Estimates, from a fitted model

compound | ML-estimated phonon thermal conductivity [W/m·K]
Ge0.495Re0.495Ti0.02Te is 1.9
trigonal S0.1Te0.9 (P3121, No. 152) is 1.2
hexagonal BiNb4S8 (P63/mmc, No. 194) is 3.5
AgBTe2 is 1.6
tetragonal CuSnS2 (I-42d, No. 122) is 2.6
CuHgInO3 is 5.7
Ce0.91Fe3.84Cr0.16Sb11.97 is 1.5
TmCd2Bi2 is 1.7